A fitted model's guesses for possibly hypothetical materials (not simulated directly)

[ML-r²SCAN+rVV10] monolayer BiOI/W (100) interface: unrelaxed work of separation = 1.19 J/m²
[ML-r²SCAN+rVV10] monolayer phosphorene/In (101) interface: unrelaxed work of separation = 0.51 J/m²